Predictions of a model fitted to DFT for known or invented materials (not first-principles results)

At the ML-r2SCAN+rVV10 level, Li3YNb4Ag3Te12Au in P21/c shows a predicted least direct gap slope with log volume of 0.7 eV.
According to ML-r2SCAN+U, Ba2MnPtO6 in P-3m1, no. 164 has a predicted least direct gap slope with log volume of -0.9 eV.
According to ML-r2SCAN+rVV10, bismuth orthotantalate in C2/c, no. 15 has a predicted least direct gap slope with log volume of 1.7 eV.
At the ML-DFT-r2SCAN level, BaZn2(AsO4)2 in P21/c, no. 14 shows a predicted least direct gap slope with log volume of -2.0 eV.
At the ML-r2SCAN+rVV10 level, AgIn5Se8 in C2, no. 5 shows a predicted least direct gap slope with log volume of 0.0 eV.
At the ML-r2SCAN+U level, K4CoAuO5 in Cmcm, no. 63 shows a predicted least direct gap slope with log volume of -0.2 eV.
At the ML-DFT-r2SCAN level, Sc8WN10 in C2/m shows a predicted least direct gap slope with log volume of 1.9 eV.
At the ML-DFT-r2SCAN level, HgCd2Te3 in Cc, no. 9 shows a predicted least direct gap slope with log volume of -3.2 eV.
According to ML-DFT-r2SCAN, Hf2ScInCu2F16 in P-1, no. 2 has a predicted least direct gap slope with log volume of 0.2 eV.
At the ML-DFT-r2SCAN level, AcMg12Sc3N12 in Cc, no. 9 shows a predicted least direct gap slope with log volume of -3.0 eV.
At the ML-DFT-r2SCAN level, Be4AgLaS6 in Cmcm, no. 63 shows a predicted least direct gap slope with log volume of 2.0 eV.
According to ML-DFT-r2SCAN, ZnPtTeO6 in P-31c, no. 163 has a predicted least direct gap slope with log volume of -4.8 eV.
According to ML-DFT-r2SCAN, ZnBe3Se4 in P3m1 has a predicted least direct gap slope with log volume of 0.0 eV.
At the ML-r2SCAN+U level, Fe2CuMnO6 in C2/c, no. 15 shows a predicted least direct gap slope with log volume of -0.7 eV.
According to ML-DFT-r2SCAN, BaLa3As3S in Cmcm, no. 63 has a predicted least direct gap slope with log volume of 2.3 eV.
According to ML-r2SCAN+rVV10, Ba3Sr7Se4S6 in Immm, no. 71 has a predicted least direct gap slope with log volume of 2.0 eV.
At the ML-DFT-r2SCAN level, Pr2Nd2S7 in P63/mmc, no. 194 (remark: 4f levels left out) shows a predicted least direct gap slope with log volume of 1.8 eV.
According to ML-r2SCAN+rVV10, aluminium antimonide in Pm-3n, no. 223 has a predicted least direct gap slope with log volume of -0.6 eV.
According to ML-r2SCAN+rVV10, KIn3Ga3BiTe8 in P-1, no. 2 has a predicted least direct gap slope with log volume of 0.7 eV.
At the ML-DFT-r2SCAN level, KGdMgWO6 in P21 shows a predicted least direct gap slope with log volume of -1.2 eV.
According to ML-DFT-r2SCAN, Y2SnF8 in C2/m has a predicted least direct gap slope with log volume of -0.8 eV.
According to ML-r2SCAN+rVV10, CsKTlCl8 in Pnma, no. 62 has a predicted least direct gap slope with log volume of 0.5 eV.
According to ML-r2SCAN+rVV10, Sr2SnTe2Zn2 in P21/m, no. 11 has a predicted least direct gap slope with log volume of 1.3 eV.
According to ML-r2SCAN+U, sodium yttrium diphosphate in P21/c, no. 14 has a predicted least direct gap slope with log volume of -3.1 eV.